Estimated by a model fitted to DFT

Crystal & Method & Remark & W_sep [J m-2] \\
\hline
P4/nmm BiOCl(001) on R-3c LaAlO3(01-12) & ML-predicted r2SCAN+rVV10 & - & 0.45 \\
Ta(110)/Ta6S(001) interface & ML-predicted r2SCAN+rVV10 & - & 4.38 \\
R-3m PdCoO2(01-15) on Pm-3m MgAg(110) & ML-predicted r2SCAN+rVV10 & - & 2.55 \\
I-4 Zr3Te(100) on Fm-3m YSe(100) & ML-predicted r2SCAN+rVV10 & - & 1.66 \\
W2C(101)/RbYS2(0001) interface & ML-predicted r2SCAN+rVV10 & this method failed a lab check: work of separation & 0.41 \\
SmRh(110)/NbIr(110) interface & ML-predicted r2SCAN+rVV10 & - & 3.77 \\
Mn3Ga(001)/NaInS2(10-14) interface & ML-predicted r2SCAN+rVV10 & this method failed a lab check: work of separation & 1.85 \\
NiAl(110) on Ta2O5(111) (B-type pentoxide structure) & ML-predicted r2SCAN+rVV10 & this method failed a lab check: a work of adhesion's change between two substrates & 1.03 \\
R-3m MoB2(10-14) on Pm-3m UO3(110) & ML-predicted r2SCAN+rVV10 & this method failed a lab check: work of separation & 1.56 \\
As(0001)/YNbO4(22-1) interface & ML-predicted r2SCAN+rVV10 & this method failed a lab check: work of separation & 0.44 \\
GaN(10−10) covered by Ti(0001) & ML-predicted r2SCAN+rVV10 & this method failed its lab check & 3.37 \\
I4/m Nb5Se4(100) on I4/mcm RbN3(112) & ML-predicted r2SCAN+rVV10 & this method failed a lab check: work of separation & 0.29 \\
I4/mmm HfH2(101) on Im-3m K(100) & ML-predicted r2SCAN+rVV10 & - & 0.5 \\
Si2CN4(100)/HgCdO2(100) interface & ML-predicted r2SCAN+rVV10 & - & 1.27 \\
I4/mmm CaO2(001) on Pm-3m TlBr(110) & ML-predicted r2SCAN+rVV10 & - & 0.43 \\
Pm-3m NdZn(100) on Fd-3m C(100) & ML-predicted r2SCAN+rVV10 & this method failed a lab check: work of separation & 4.32 \\
Na2O(111)/SnSe2(0001) interface & ML-predicted r2SCAN+rVV10 & - & 0.45 \\
MoGe2(100)/SmRh(100) interface & ML-predicted r2SCAN+rVV10 & - & 3.79 \\
WSe2(0001)/Ca2PI(0001) interface & ML-predicted r2SCAN+rVV10 & - & 0.17 \\
Mo2C(101) covered by Sr(001) & ML-predicted r2SCAN+rVV10 & this method has passed no lab check, and failed one on pairs that react & 1.92 \\
Nb3Au(110)/V2C(110) interface & ML-predicted r2SCAN+rVV10 & - & 5.67 \\
RuO2(110) covered by NiAl(110) & ML-predicted r2SCAN+rVV10 & this method has passed no lab check, and failed one on pairs that react & 2.78 \\
Sn(110)/YNi2(110) interface & ML-predicted r2SCAN+rVV10 & - & 2.85 \\
I4/mcm KN3(100) on I41/amd YVO4(100) & ML-predicted r2SCAN+rVV10 & - & 0.91 \\